Machine-learning estimates, not calculations

{"formula": "monoclinic ZrO2", "sg": "P21/c", "case": "Ba on Zr's site next to Cl on O's site", "xc": "surrogate HSE06", "binding energy (positive if they attract) (Ba_Zr(0) + Cl_O(+1) → Ba_Zr–Cl_O(+1)) [eV]": 0.87}